Crystal; Theory; Remark; Effective work function (EWF) [eV]
a-ZrO2/largely disordered Nb3Ta interface; ML-DFT-r2SCAN; "a learned potential made the glass; this method failed a lab check"; 3.70
a-Al2O3/crystalline ScC interface; ML-DFT-r2SCAN; "a learned potential made the glass; this method failed a lab check"; 3.50
a-Al2O3/FeRu interface; ML-DFT-r2SCAN; "a learned potential made the glass; this method failed a lab check"; 4.48
crystalline NiMo on amorphous Al2O3; ML-DFT-r2SCAN; "a learned potential made the glass; this method failed a lab check"; 4.38
a-Al2O3/AlCu interface; ML-DFT-r2SCAN; "a learned potential made the glass; this method failed a lab check"; 3.86
YRu on amorphous Al2O3; ML-DFT-r2SCAN; "a learned potential made the glass; this method failed a lab check"; 3.38
IrPt on amorphous Al2O3 with 2 O/nm² between them; ML-DFT-r2SCAN; "a learned potential made the glass; this method failed a lab check"; 5.62
a-HfO2/Cd3Ir interface; ML-DFT-r2SCAN; "a learned potential made the glass; this method failed a lab check"; 3.82
a-SiO2/Sb3Ru interface; ML-DFT-r2SCAN; "a learned potential made the glass; this method failed a lab check"; 4.50
a-HfSiO4/Al3Lu interface, interfacial oxygen 4.5 nm⁻²; ML-DFT-r2SCAN; "a learned potential made the glass; this method failed a lab check"; 3.78
a-HfO2/WSi interface, interfacial oxygen 2 nm⁻²; ML-DFT-r2SCAN; "a learned potential made the glass; this method failed a lab check"; 4.34
Sr3Si on amorphous Al2O3 with 4.5 O/nm² between them; ML-DFT-r2SCAN; "a learned potential made the glass; this method failed a lab check"; 3.14